formula & symmetry & method & Poisson ratio \\
\hline
Hf$_3$V$_2$Sn$_6$ & Pmmn, No. 59 & ML-DFT-r2SCAN & 0.246 \\
LiCu$_6$Ga$_6$ & Immm, No. 71 & ML-DFT-r2SCAN & 0.296 \\
Ca$_2$OS & Cmc2$_1$, No. 36 & ML-DFT-r2SCAN & 0.282 \\
Nb$_2$VGa & Fm$\bar{3}$m, No. 225 & ML-DFT-r2SCAN & 0.349 \\
K$_2$Zn$_2$(SO$_4$)$_3$ & P2$_1$3, No. 198 & ML-DFT-r2SCAN & 0.259 \\
Ba$_2$Ge$_3$Si & Fmmm, No. 69 & ML-DFT-r2SCAN & 0.288 \\
Cd$_4$ZnTe$_5$ & R3m, No. 160 & ML-DFT-r2SCAN & 0.343 \\
NbMn$_2$Co$_4$Sb$_4$ & P4/mmm, No. 123 & ML-DFT-r2SCAN & 0.294 \\
La3Y2Al7 & R-3m & ML-DFT-r2SCAN & 0.214 \\
Ba$_6$Mg$_5$Cu & Pm, No. 6 & ML-DFT-r2SCAN & 0.274 \\
YYbS$_3$ & Cmcm, No. 63 & ML-r2SCAN+rVV10 & 0.307 \\
CaYMg$_{30}$O$_{32}$ & P4/mmm, No. 123 & ML-DFT-r2SCAN & 0.207 \\
Be$_4$SiGeC$_2$ & Fmmm, No. 69 & ML-DFT-r2SCAN & 0.206 \\
Hf$_2$Ti$_{14}$Sb$_2$C$_{11}$ & P4, No. 75 & ML-DFT-r2SCAN & 0.240 \\
Y$_3$Cu$_2$Li & I$\bar{4}$2m, No. 121 & ML-DFT-r2SCAN & 0.317 \\
CrCu$_4$Au & F$\bar{4}$3m, No. 216 & ML-DFT-r2SCAN & 0.308 \\
NbVO4 & C2/m & ML-r2SCAN+U & 0.344 \\
Fr(SN$_2$)F & Cmcm, No. 63 & ML-DFT-r2SCAN & 0.284 \\
La$_3$Mg$_3$PtAu$_2$ & P$\bar{6}$2m, No. 189 & ML-DFT-r2SCAN & 0.363 \\
PrCuAg & Cmcm, No. 63 & ML-DFT-r2SCAN & 0.363 \\
Sr$_8$Mg$_2$Si & C2/m, No. 12 & ML-DFT-r2SCAN & 0.276 \\
BaPd$_2$InGa & P4/nmm, No. 129 & ML-DFT-r2SCAN & 0.392 \\
Ta2Ni3Si & Cm & ML-DFT-r2SCAN & 0.293 \\
Fe$_2$GeSe$_2$Te & Cmc2$_1$, No. 36 & ML-DFT-r2SCAN & 0.255 \\
Tb$_2$Al$_3$Ge$_2$ & C2/m, No. 12 & ML-DFT-r2SCAN & 0.206 \\
Ni$_3$Ag$_4$BiTe$_4$S$_{12}$ & P$\bar{6}$m2, No. 187 & ML-r2SCAN+rVV10 & 0.358 \\
GaSnBiS$_2$ & P4$_2$mc, No. 105 & ML-DFT-r2SCAN & 0.264 \\
CaAs$_2$Sn & P6$_3$/mmc, No. 194 & ML-DFT-r2SCAN & 0.266 \\
YSc$_3$Ru$_2$ & P4/mmm, No. 123 & ML-DFT-r2SCAN & 0.289 \\
KSmS$_2$ & R$\bar{3}$m, No. 166 & ML-r2SCAN+rVV10 & 0.234 \\
Mg2OSe & Cm & ML-DFT-r2SCAN & 0.315 \\
Ti4Mn4P7N & P1 & ML-DFT-r2SCAN & 0.209 \\